Provenance: each value below was estimated by a machine-learned model emulating the named method, and none was calculated or measured. Some random noise has been added.

For a layer of Pb (111) on a substrate of Nb-terminated aluminium diboride-type NbB$_{2}$ (0001) with 12.0 atoms of oxygen per square nanometre sandwiched between them (remark: this method has passed no lab check, and failed one on pairs that react), the interfacial work of separation at the surrogate r2SCAN+rVV10 level of theory is about 0.6 J m⁻².
The surrogate r2SCAN+rVV10 number for the relaxed work of separation (cost per unit area of detaching the film, with the impurity on the more favourable face) of NiAl (110) deposited over 2.3 atoms of hydrogen per square nanometre on rock salt-type ZrC (001) (remark: this method has passed no lab check, and failed one on pairs that react) is about 1.9 J m⁻².
We consider Pd (001) on HfO$_{2}$ (210) (polar orthorhombic hafnia type) with 7.0 atoms of sulfur per square nanometre between them (remark: this method failed a lab check: a work of adhesion's change between two substrates), for which the surrogate r2SCAN+rVV10 relaxed adhesion energy (work per area to split the interface, minimized over which surface keeps the impurity) is 0.6 J m⁻².
With surrogate r2SCAN+rVV10, the relaxed adhesion energy (work per area to split the interface, minimized over which surface keeps the impurity) for the Bi (0001)-on-Fe2P-type Pd$_{2}$Si (0001) interface carrying 0.89 ML of fluorine (remark: this method has passed no lab check, and failed one on pairs that react) is about 0.8 J m⁻².
For the relaxed work of separation (impurity left on the energetically preferred surface) of Cu (001) on MnP-type NiSi (011) with a sheet density of 3.8e14 oxygen atoms per cm² between them (remark: not checked against measurements), surrogate r2SCAN yields about 1.94 J m⁻².
Surrogate r2SCAN+rVV10 | an overlayer of Al (111) on rutile-type SnO$_{2}$ (110) with 2.3 atoms/nm² of boron at the buried interface (remark: this method failed a lab check: a work of adhesion's change between two substrates) | relaxed separation work (lower of the values for leaving the impurity on the film or on the substrate) | 1.88 J m⁻²
The surrogate r2SCAN+rVV10 work of separation (relaxed separated slabs minus the joined interface, per unit area, with the impurity on its preferred side) for the Au (111)/MoN-terminated δ-MoN-type MoN (11-20) junction incorporating 6.3 atoms of titanium per square nanometre (remark: this method has passed no lab check, and failed one on pairs that react) is 3.7 J m⁻².
The surrogate r2SCAN number for the work of separation after relaxation of the Ir (001)/pseudobrookite-type Ta$_{3}$N$_{5}$ (011) junction incorporating fluorine at 2.7 atoms per nm² (remark: not checked against measurements) is about 1.9 J m⁻².
We consider the Al (111)-on-B-terminated aluminium diboride-type ZrB$_{2}$ (0001) interface carrying 8.2 atoms/nm² of sulfur (remark: not checked against measurements), for which the surrogate r2SCAN relaxed interfacial work of separation is 0.4 J m⁻².
Next is the TiAl (101)/rock salt-type LiCl (110) stack with 0.69 ML of nitrogen between the layers (remark: not checked against measurements), where surrogate r2SCAN puts the work of separation (relaxed, with the impurity staying on whichever surface gives the lower energy) at 0.3 J m⁻².
System: an overlayer of Sn (100) on Hf-terminated orthorhombic perovskite-type SrHfO$_{3}$ (101) with oxygen at 0.12 monolayer coverage at the buried interface (remark: this method failed a lab check: a work of adhesion's change between two substrates); functional: surrogate r2SCAN+rVV10; work of adhesion (energy per area to part the interface into relaxed surfaces, leaving the impurity where the energy is lower): about 1.0 J m⁻².
In the case of the Au (001)/rhombohedral MoB2-type MoB$_{2}$ (10-14) interface after the addition of a sheet density of 1.3e15 carbon atoms per cm² (remark: not checked against measurements), the relaxed adhesion energy (work per area to split the interface, minimized over which surface keeps the impurity) from surrogate r2SCAN is 0.5 J m⁻².
What does surrogate r2SCAN give for the relaxed adhesion energy (work per area to split the interface, minimized over which surface keeps the impurity) of Mg (0001) on fluorite-type CaF$_{2}$ (111) with fluorine at a dose of 1.0e15 cm^-2 where the two meet (remark: not checked against measurements)? 0.7 J m⁻².
At the surrogate r2SCAN level, the relaxed interfacial work of separation for the Au (111)-on-rock salt-type TiN (110) interface carrying boron at an areal density of 11.2 nm^-2 (remark: not checked against measurements) is 1.8 J m⁻².
